These calculated values have been blurred a little, so none is exact

| formula | symmetry | case | functional | binding energy (positive if they attract) (Mg_Si(0) + Si_N(+2) + h⁺ → Mg_Si–Si_N(+3)) [eV] |
|---|---|---|---|---|
| beta-Si3N4 | P63/m | Mg on Si's site next to Si on N's site | approximate HSE06 hybrid DFT | 8.94 |